Surrogate-model predictions

I41/amd WB(001) on Pm-3n Nb3Ge(100) / surrogate r²SCAN+rVV10 / work of separation 4.5 J/m²
Pbam Y4C5(010) on P-4m2 CdZnTe2(100) [zincblende (110)] / surrogate r²SCAN+rVV10 (remark: this method failed a lab check: work of separation) / work of separation 1.4 J/m²